{"formula": "interface between Cd(0001) and Hf-terminated SrHfO3(101)", "xc": "ML-r2SCAN+rVV10", "remark": "this method failed a lab check", "work of separation [J/m²]": 0.7}